{"formula": "CsIn3Sc2GaSiO8", "sg": "P1, no. 1", "xc": "ML-r2SCAN+U", "shear elastic modulus [GPa]": 21.3}
{"formula": "CsLiPtCl6", "sg": "P312", "xc": "ML-r2SCAN+rVV10", "shear elastic modulus [GPa]": 6.9}